Compound & Symmetry & Theory & Unscreened Drude ħω_p [eV] \\
\hline
Ba2ZnCa2 & C2/m & ML-r²SCAN & 1.93 \\